1. PtCrSbO6 in P3m1: ML-hybrid DFT (HSE06) high-frequency dielectric constant ε∞ 5.51
2. amorphous Fe0.6Hf0.32Al0.08: ML-DFT (r2SCAN) (remark: a learned potential made the glass) mass per unit volume 10.34 g/cc